Rough figures, taken from calculations and perturbed at random.

Within approximate r²SCAN+rVV10, the work of separation for the interface between Pt(111) and α-MoB-structured MoB(110) (remark: this method failed its lab check) comes to about 4.0 J/m².
Approximate r²SCAN+rVV10 puts the work of separation for TiAl3(112) (I4/mmm) on top of Pd3B(001) (Pnma) at about 3.34 J/m².
As for the interface between Ag(001) and Zr-ended orthorhombic perovskite-structured CaZrO3(010) (remark: this method failed a lab check: a work of adhesion's change between two substrates), the work of separation with approximate r²SCAN+rVV10 comes out at about 0.93 J/m².
Evaluating the work of separation for Rh(001) on Al-ended Ti2AlC(0001) (211 MAX structure) (remark: this method failed its lab check) with approximate r²SCAN+rVV10 gives about 5.43 J/m².
Here the work of separation for Fd-3m ZrW2(100) on P21/m HfTe3(001) is given by approximate r²SCAN+rVV10 as about 3.0 J/m².
Property: work of separation; system: Ag(111) on Ta-ended TaB2(0001) (aluminium diboride structure); approximate r²SCAN+rVV10 value: about 3.06 J/m².
Modelling 2L-AsTeO4(OH) with approximate r²SCAN+rVV10, one finds that the work of separation is about 0.63 J/m².
The approximate r²SCAN+rVV10 functional places the work of separation for Ni3Se2(01-12) (R32) on top of GeSb2Te4(0001) (R-3m) (remark: this method failed a lab check: work of separation) at about 0.16 J/m².
